Estimated by a model fitted to DFT

estimated r2SCAN+rVV10 gives Mg(0001) deposited on K3AuO(110) (remark: this method failed a lab check: work of separation) a work of interfacial separation of 0.26 J m-2.